Machine-learning estimates, not calculations

Formula	System	Functional	Result
2H-MoS2	single Ge atom replacing Mo and substitutional Be on the Mo site on neighbouring sites	estimated HSE06	pair binding energy for a Fermi level at mid-gap 0.16 eV
alpha-GaN	Si at a Ga site beside a Ba_Ga substitution	surrogate HSE06	binding energy (positive if they attract) (Ba_Ga(0) + Si_Ga(+1) → Ba_Ga–Si_Ga(+1)) 0.54 eV